Estimated by a model fitted to DFT

According to ML-r²SCAN+rVV10, the rhombohedral KLuS₂ (0001)/trigonal ZrSe₂ (0001) interface has a work of separation of 0.45 J/m². According to ML-r²SCAN+rVV10, I4/mmm Pt2Si(100) on Pnma MoO3(100) (remark: this method failed a lab check: work of separation) has a work of separation of 0.65 J/m². At the ML-r²SCAN+rVV10 level, the A15 Nb₃Te (100)/bcc K (111) interface shows a work of separation of 0.81 J/m². According to ML-r²SCAN+rVV10, the cubic AlAs (110)/tetragonal Cu₂CdSnS₄ (001) interface has a work of separation of 0.51 J/m².